amorphous Zr61Ta30Al9 oxide / ML-r2SCAN+rVV10 (remark: a learned potential made the glass) / density: 6.22 g cm⁻³
amorphous Hf84Ge10Nb6 oxide / ML-r2SCAN+rVV10 (remark: a learned potential made the glass) / density: 8.67 g cm⁻³
amorphous Si0.49B0.25Na0.17Zr0.09Ox / ML-r2SCAN+rVV10 (remark: a learned potential made the glass) / density: 2.46 g cm⁻³
amorphous Ti64Nb14Hf12Si10 oxide / ML-r2SCAN+rVV10 (remark: a learned potential made the glass) / density: 4.55 g cm⁻³
amorphous Ni53Al31P16 / ML-DFT-r2SCAN (remark: a learned potential made the glass) / density: 6.08 g cm⁻³
amorphous Ti–Te–S (17 at.% Ti, 75 at.% Te and 8 at.% S) / ML-r2SCAN+rVV10 (remark: a learned potential made the glass) / density: 5.24 g cm⁻³
amorphous Lu90Co10 oxynitride with 31% N / ML-r2SCAN+rVV10 (remark: a learned potential made the glass) / density: 9.35 g cm⁻³
amorphous Ta0.54Y0.35Ti0.11Ox / ML-r2SCAN+rVV10 (remark: a learned potential made the glass) / density: 6.81 g cm⁻³
amorphous B54Hf28Ga18 oxide / ML-r2SCAN+rVV10 (remark: a learned potential made the glass) / density: 4.96 g cm⁻³
amorphous Al85Mg15 oxide / ML-r2SCAN+rVV10 (remark: a learned potential made the glass) / density: 3.10 g cm⁻³
amorphous Ge–Te–Se (6 at.% Ge, 22 at.% Te and 72 at.% Se) / ML-r2SCAN+rVV10 (remark: a learned potential made the glass) / density: 4.63 g cm⁻³
amorphous Sb–Te (65 at.% Sb and 35 at.% Te) / ML-r2SCAN+rVV10 (remark: a learned potential made the glass) / density: 6.06 g cm⁻³